At the ML-HSE06 level, monoclinic AgGe2S6Y [C2/c, #15] shows a predicted electronic band gap of 2.4 eV. At the ML-HSE06 level, monoclinic CeN2TeZr [P21/m, #11] shows a predicted electronic band gap of 1.3 eV. At the ML-HSE06 level, rhombohedral AsBi2GeNb4 [R-3m, #166] shows a predicted electronic band gap of 0.0 eV. According to ML-HSE06, triclinic B2MnO6Se [P-1, #2] has a predicted electronic band gap of 3.5 eV.